Rough figures, taken from calculations and perturbed at random.

For the energy for Ge-site substitution in the Si0.75Ge0.25 interior with respect to the main interfacial site for an interfacial As_Ge or As_Si defect in the Si0.75Ge0.25/Si(110) heterostructure (1.19×10¹⁴ per cm²) (remark: the alloy is an ordered stand-in), the approximate HSE06 hybrid DFT value is about 0.02 eV.
Within the approximate r2SCAN meta-GGA approximation, the relative energy E_rel on an interior Ge lattice site (main interface site taken as zero) for magnesium substituted for germanium or silicon at the interface of Ge grown on Si(001) (1.69×10¹⁴ per cm²) takes the value about -0.11 eV.
According to approximate r2SCAN meta-GGA, the relative energy E_rel on an interior Ge lattice site (main interface site taken as zero) for gallium substituted for germanium or silicon at the interface of Ge grown on Si(110) (1.59×10¹⁴ per cm²) equals -0.05 eV.
Checked the approximate HSE06 hybrid DFT ΔE (substituting for Al in Al0.25Ga0.75N atomic layer 2, relative to the main interface site) for B substituting for Al or Ga at the Al0.25Ga0.75N/GaN(0001) interface (2.85×10¹⁴ per cm²) and got about 0.0 eV.
Our approximate HSE06 hybrid DFT estimate of the energy for Si-site substitution in the Si0.75Ge0.25 interior with respect to the main interfacial site for In in place of Ge or Si at the interface of Si0.75Ge0.25 on Si(110) (1.19×10¹⁴ per cm²) (remark: the alloy is an ordered stand-in) is about 0.0 eV.
The approximate HSE06 hybrid DFT number for the energy for Si-site substitution in the Si0.25Ge0.75 interior with respect to the main interfacial site of magnesium replacing germanium or silicon at the interface between the Ge layer and the Si0.25Ge0.75(001) substrate (1.59×10¹⁴ per cm²) (remark: the alloy is an ordered stand-in) is 0.16 eV.
If you need the interstitial energy in the GaAs interior with respect to the main interface site for the Al0.25Ga0.75As/GaAs(001) heterojunction with an interfacial Cu interstitial (1.56×10¹⁴ per cm²), approximate HSE06 hybrid DFT gives 0.0 eV.
